Output of a DFT surrogate for possibly hypothetical materials (not first-principles results):

## ZrSiTe contact to 1L Sb$_2$Te$_3$
ML-r2SCAN+rVV10 results
unrelaxed interfacial cleavage energy: 0.28 J/m^2